Crystal & Theory & Remark & Formation energy [eV atom⁻¹] \\
\hline
Si$_{0.44}$Al$_{0.37}$Y$_{0.19}$O$_{x}$ glass & ML-DFT (r2SCAN) & a learned potential made the glass & -3.16 \\